| crystal | theory | remark | electron barrier [eV] |
|---|---|---|---|
| Pm-3m ScPd3(111) on P6_3/mmc MoS2(0001) | ML-r2SCAN+rVV10 with HSE06 band edges | this method failed a lab check | 0.5 |
| Fm-3m Pt(111) on R-3 CaPdF6(01-12) | ML-r2SCAN+rVV10 with HSE06 band edges | this method failed a lab check | 0.8 |
| P4/mmm MnGa(001) on Fm-3m SrO(100) | ML-r2SCAN+rVV10 with HSE06 band edges | this method failed a lab check | 1.3 |
| Fm-3m Ir(100) on Pnma YScO3(110) | ML-r2SCAN+rVV10 with HSE06 band edges | this method failed a lab check | 3.4 |